Formula  Theory  Remark  Modulus of elasticity in tension [GPa]
amorphous Si70B30 at 2.442 g/cm³  ML-r2SCAN+rVV10  a learned potential made the glass  143
amorphous Fe₀.₅₈Lu₀.₁₅Nb₀.₁₁B₀.₁₆  ML-DFT-r2SCAN  a learned potential made the glass; the modulus is about 15% above a fully relaxed glass's  118
amorphous Ti52Nb32Ge16 oxide  ML-r2SCAN+rVV10  a learned potential made the glass  90
amorphous B₀.₇₄W₀.₂₆O₁.₈₉  ML-r2SCAN+rVV10  a learned potential made the glass  33.0
amorphous In₀.₂₅Ge₀.₄₆Te₀.₁₂Se₀.₁₇  ML-r2SCAN+rVV10  a learned potential made the glass  46.7
amorphous (In₂O₃)₀.₃₇₉(GeO₂)₀.₅₇₁(Ga₂O₃)₀.₀₅  ML-r2SCAN+rVV10  a learned potential made the glass  95
amorphous Ge35In15Se44Te6  ML-r2SCAN+rVV10  a learned potential made the glass  32.7
amorphous Zr60Si25Mg15 oxide  ML-r2SCAN+rVV10  a learned potential made the glass  118
amorphous B76Si15Ge9 oxide  ML-r2SCAN+rVV10  a learned potential made the glass  30.7
amorphous Sb₀.₃₁Se₀.₆₉  ML-r2SCAN+rVV10  a learned potential made the glass  19.2
amorphous B₀.₅₁Si₀.₃₇Zn₀.₁₂O₁.₆₂₅  ML-r2SCAN+rVV10  a learned potential made the glass  40.7
amorphous Si45Mg40Ti15 oxide  ML-r2SCAN+rVV10  a learned potential made the glass  95